ML-HSE06 hybrid DFT gives triclinic Ba2Sn4B4Sb2Te7S8 (P-1) an estimated energy gap of 1.40 eV.
ML-HSE06 hybrid DFT gives tetragonal Mg2FeVN4 (P4/mmm) an estimated energy gap of 0.00 eV.
ML-HSE06 hybrid DFT predicts that monoclinic ZnAc2Se4 (P2/m) has an estimated energy gap of 1.95 eV.
ML-HSE06 hybrid DFT predicts that orthorhombic AgCuNiO4 (Imma) has an estimated energy gap of 0.00 eV.
ML-HSE06 hybrid DFT gives orthorhombic LaScSO6 (Fmm2) an estimated energy gap of 5.92 eV.
ML-HSE06 hybrid DFT gives monoclinic CoV2Te6 (C2/m) an estimated energy gap of 0.00 eV.
ML-HSE06 hybrid DFT predicts that cubic Cs2BaMgH6 (Fm-3m) has an estimated energy gap of 3.40 eV.
ML-HSE06 hybrid DFT predicts that tetragonal Mg3SiSn4Se9 (I-4) has an estimated energy gap of 1.68 eV.
ML-HSE06 hybrid DFT predicts that tetragonal Ag2BaSnTe4 (I-42m) has an estimated energy gap of 0.45 eV.
ML-HSE06 hybrid DFT predicts that hexagonal NaCdAlF6 (P6_322) has an estimated energy gap of 7.31 eV.
ML-HSE06 hybrid DFT predicts that rhombohedral PbGe(BO3)2 (R-3) has an estimated energy gap of 5.49 eV.
ML-GW (G₀W₀@r²SCAN) gives hexagonal ordered ZnCu2Sn0.5Ge0.5S4 (P6_3/m) an estimated energy gap of 0.89 eV.
ML-HSE06 hybrid DFT predicts that rhombohedral Na4PaPu3Se8 (R-3m) has an estimated energy gap of 0.00 eV.
ML-HSE06 hybrid DFT gives Y11Ga20CrO48 (F222) an estimated energy gap of 4.29 eV.
ML-HSE06 hybrid DFT predicts that triclinic BaLa7C7Br9N14 (P-1) has an estimated energy gap of 4.71 eV.
ML-HSE06 hybrid DFT predicts that trigonal LaLiTe2 (P3m1) has an estimated energy gap of 2.24 eV.
ML-HSE06 hybrid DFT predicts that HfH17C17BrO8 (Cm) has an estimated energy gap of 4.14 eV.
ML-HSE06 hybrid DFT predicts that VSi2O2N3 (Cmcm) has an estimated energy gap of 2.03 eV.
ML-HSE06 hybrid DFT predicts that tetragonal SrPb4Se5 (I4/mmm) has an estimated energy gap of 1.15 eV.
ML-HSE06 hybrid DFT predicts that MgWO4 (P21/c) has an estimated energy gap of 3.18 eV.
ML-HSE06+D3 gives MgY2Te4 (R-3m) an estimated energy gap of 1.68 eV.
ML-DD-r²SCANH with spin-orbit coupling gives monoclinic MgAl2Si2Ni6PbO18 (C2) an estimated energy gap of 2.19 eV.
ML-HSE06 hybrid DFT gives In4Si4BiSb3Se20 (P-1) an estimated energy gap of 1.95 eV.
an ML model of an optimally tuned hybrid with spin-orbit coupling predicts that hexagonal TlBiB6O12 (P6_3mc) has an estimated energy gap of 4.34 eV.